compound; symmetry; functional; result
C15H17ZnBrN5; #2; ML-r²SCAN+rVV10; estimated band gap with spin-orbit coupling 2.79 eV
NpIn2SrF8; #47; ML-HSE06; estimated least direct gap 1.95 eV
Cu3Au4In; I4/mmm; ML-r²SCAN; resistivity times mean free path along worst axis 10.1 ×10⁻¹⁶ Ω m²
Zr4Te3Pt6Se3; #99; ML-r²SCAN; formation energy with spin-orbit coupling -0.96 eV/atom